Properties predicted by machine learning for real and hypothetical materials (not first-principles results).

Q: What does ML-r²SCAN+rVV10 give for orthorhombic Bi$_{2}$Ni$_{2}$Cr$_{3}$La$_{9}$Se$_{8}$ [Immm]?
A: The solar absorptivity of the opaque material is 63.5 %.

Task: estimate the ML-r2SCAN result for IrPd3Si4 [Pm].
Answer: ρλ along the most favorable axis 14.6 ×10⁻¹⁶ Ω m²

Task: estimate the ML-r2SCAN result for orthorhombic Ni$_{7}$Mg$_{3}$Si$_{2}$ [Immm].
Answer: E$_{coh}$ 4.26 eV/atom

Task: estimate the ML-r2SCAN result for rhombohedral Sn$_{9}$Co$_{8}$Y$_{2}$Ge$_{5}$ [R$\bar{3}$].
Answer: C12 67 GPa

Q: What does ML-HSE06 give for orthorhombic SnHfSrS$_{5}$ [P2$_{1}$2$_{1}$2$_{1}$]?
A: The clamped-ion polarisability is 29.8 Å³ per formula unit.

Q: What does ML-r2SCAN give for tetragonal O$_{3}$Al$_{4}$Ir [P4/mmm]?
A: The root-mean-square Fermi velocity is 7.72 ×10⁵ m/s.

Q: What does ML-r²SCAN with spin–orbit coupling give for orthorhombic RhMgRbF$_{6}$ [Imma]?
A: The r2SCAN band gap with spin-orbit coupling is 1.75 eV.

Q: What does ML-r²SCAN+U give for TiK2TeO6 [Fm-3m, No. 225]?
A: The magnetic moment per atom is 0.000 μ_B/atom.